# Properties predicted by machine learning for real and hypothetical materials (not simulated directly)

| crystal | symmetry | case | theory | remark | valence band maximum below the vacuum level [eV] |
|---|---|---|---|---|---|
| Pt$_{16}$Mg$_4$Se$_{15}$S$_5$ | P1 | (10$\bar{2}$) face | ML-r²SCAN | - | 5.39 |
| Cu$_5$Mg$_2$Y$_5$Ca$_3$Se$_{15}$ | Cm | (310) face | ML-r²SCAN+rVV10 | - | 4.73 |
| Al$_4$NbTa$_3$Li$_2$Ge$_2$N$_{14}$ | P1 | ($\bar{1}$11) face | ML-r²SCAN | - | 5.03 |
| Cs$_3$BO$_4$ | P2$_1$/c | (110) face | ML-r²SCAN | - | 2.53 |
| Sm$_3$NS$_3$ | Pnma | (101) face | ML-r²SCAN+rVV10 | 4f levels left out | 5.28 |
| K2CuF4 | Cmce | (100) surface | ML-r²SCAN+U+rVV10 | - | 5.08 |
| Fe$_4$Al$_3$YO$_{12}$ | P$\bar{1}$ | (010) face | ML-r²SCAN | - | 5.78 |
| SnGeTe$_2$ | P2$_1$/c | (010) face | ML-r²SCAN+rVV10 | - | 4.54 |
| LaSn2S2I3 | Cmcm | (010) surface | ML-r²SCAN | - | 5.65 |
| SrBa$_2$Br$_4$Cl$_2$ | I4/mmm | (213) face | ML-r²SCAN | - | 6.81 |
| RbGdSe$_2$O$_8$ | C2/m | (001) face | ML-r²SCAN | - | 5.95 |
| Sr4Ba4O(O2)F12 | R3m | (12-32) surface | ML-r²SCAN+rVV10 | - | 4.09 |
| BaCa2MgSi2O8 | P-3 | (11-21) surface | ML-r²SCAN+rVV10 | - | 5.60 |
| GaScAc$_2$O$_6$ | P2$_1$/c | (100) face | ML-r²SCAN | - | 5.81 |
| TaCsB$_2$O$_6$ | Pmn2$_1$ | (010) face | ML-r²SCAN | - | 5.92 |
| BiCaKO$_4$ | Pnma | (121) face | ML-r²SCAN | - | 5.54 |
| In$_8$As$_7$PS$_{32}$ | P$\bar{4}$ | (001) face | ML-r²SCAN+rVV10 | - | 6.09 |
| C$_5$H$_6$N$_2$OS | P2$_1$/c | (100) face | ML-r²SCAN | - | 5.23 |
| TiCs$_3$F$_6$ | Immm | (110) face | ML-r²SCAN+U+rVV10 | - | 2.19 |
| Cs3AuO | Pnma | (101) surface | ML-r²SCAN | - | 2.15 |
| WAg$_4$O$_5$ | P$\bar{1}$ | (1$\bar{1}$1) face | ML-r²SCAN | - | 5.68 |
| CeOF$_2$ | P6$_3$/mmc | (0001) face | ML-r²SCAN+rVV10 | - | 8.45 |
| CdK$_4$AsP | R3m | (11$\bar{2}$0) face | ML-r²SCAN+rVV10 | - | 2.27 |
| SrCO | C2/m | (11$\bar{1}$) face | ML-r²SCAN+rVV10 | - | 4.50 |